Estimates, from a fitted model

Columns: ML-estimated fundamental gap [eV]; ML-estimated bulk modulus [GPa]
AlAs0.7P0.3, 2.15 79
SrSiMgSe4, 3.21 38.5
RbIn2S3I, 2.69 19.2
LiNbSe1.95S0.05O7 (Cmc2_1, No. 36), 3.76 38.2
Ba5MoRu3O13, 0.52 115
Pr5AsPO10Cl, 3.96 101
Fe0.2Ni0.8Se2, 0.40 82
RbSrGd2O5, 4.62 88
LuFeSe3, 0.60 50.0
Na2PbS3, 1.92 25.7
MnZn6Br2O7, 3.16 91
CrSe3As, 0.78 36.4
Ba2Sn0.4Pb0.6, 0.37 21.5
PbS0.81Se0.19, 0.36 53
ScAgSe2, 1.35 61
Cd0.99Hg0.01Te, 1.40 41.0
BiOBr0.22I0.78, 1.73 39.2
Yb(BiS2)2, 0.93 52
LaOBr0.25Cl0.75, 5.49 74
RuI0.01Br2.99, 0.93 17.3
GdFe2NbO6, 1.70 147
Li3FeSe3, 1.36 29.4
F-43m CdTe0.88Se0.12, 1.42 42.9
V0.81Mo0.19O2, 0.64 158
K1.92Rb0.08PdCl4, 1.88 14.6
Lu0.9985Ce0.0015NiO3, 0.55 196
Ga0.5Al0.5CuS2, 2.90 96
K2AgPS4, 2.79 23.0
MgS2In2Se1.97O0.03 (R-3m, No. 166), 2.17 41.8
Pb0.25Sr2.75N0.92O0.06Sb, 1.00 51
Cu3MoI2O5, 1.97 36.0
Mn(YTe2)2, 1.25 42.5